{"formula": "La₂Y₃₀Si₂₀Pd₃", "sg": "I4̄m2", "xc": "ML-r²SCAN", "reflectivity for light of wavelength 650 nm [%]": 48.3}
{"formula": "Ta4VFe18Pd8", "sg": "P4/mmm", "xc": "ML-r²SCAN", "reflectivity for light of wavelength 650 nm [%]": 60.3}
{"formula": "Ga₄Au₃ZrSr₂", "sg": "P4̄m2", "xc": "ML-r²SCAN", "reflectivity for light of wavelength 650 nm [%]": 60.2}
{"formula": "RhAg₄V₅", "sg": "P4/mmm", "xc": "ML-r²SCAN", "reflectivity for light of wavelength 650 nm [%]": 58.0}
{"formula": "Y₂Ni₂P₃Pt₂", "sg": "I4̄m2", "xc": "ML-r²SCAN", "reflectivity for light of wavelength 650 nm [%]": 46.5}
{"formula": "In₂BaGe₂", "sg": "I4/mmm", "xc": "ML-r²SCAN", "reflectivity for light of wavelength 650 nm [%]": 55.1}
{"formula": "AgTi₉P₃", "sg": "P6̄2m", "xc": "ML-r²SCAN", "reflectivity for light of wavelength 650 nm [%]": 58.9}
{"formula": "PtRhRu₆", "sg": "P4/mmm", "xc": "ML-r²SCAN", "reflectivity for light of wavelength 650 nm [%]": 78.3}